Estimates, from a fitted model

For each compound: ML-estimated formation enthalpy [eV atom⁻¹]; ML-estimated bulk modulus [gigapascals]; ML-estimated tensile modulus [GPa]; ML-estimated temperature of fusion [K]
Tb5I8, -1.44 22.1 30.8 1200
SrTm3Al3GeO12, -3.48 179 224 2000
KTaS₃, -1.27 34.2 45.7 1200
CoH (cobalt monohydride), 0.01 196 250 1100
CoC₂NCl₃, -0.26 12.8 18.1 490
SrK₂O₂, -2.02 46.6 62 1400
NiH2WO5, -1.62 94 116 1100
AuCd₂, -0.15 74 55 760
MgFe₂, 0.02 101 131 1400
ZnH₆SO₇, -1.32 36.8 43.2 610
Sc3Ag4, -0.27 88 98 1300
AsPt, -0.43 154 97 1200
Mn8Si21, -0.24 150 289 1400
Na₃VP₂Ni₃O₁₃, -2.12 84 106 1200
Al0.95Ga0.05Sb, -0.26 57 75 1200
Sc₂Pb₂O₇, -2.28 176 203 1700
NbTa2, -0.04 193 152 3000
HoGaO₃, -3.14 188 231 2100
Na₂P₈I₃N₁₅, -0.49 53 77 1000
RbLa₂Br₇ (Pnma), -2.31 21.7 26.4 940
Tl₂S₃ (thallic sulfide), -0.24 23.9 26.1 660
Al₂.₆₆HfZn₀.₃₄, -0.41 110 186 1700
GaCsH₄, -0.25 9.2 13.0 470
CuC3, 0.52 81 129 1200
Sr2CoMoS6, -1.30 60 67 1300
CsS₂, -0.86 12.2 14.7 720
Pd₀.₆Ta₀.₄C₀.₉₉₆, -0.12 223 231 1900
ZrC₆IN₉, 0.04 20.8 28.8 790
CsNiGaF₆, -2.78 46.5 64 1200
HfRh2, -0.74 215 239 2100
Cu₂NCl, 0.01 46.5 44.6 760
Fe₂ZnAl₃, -0.27 126 185 1300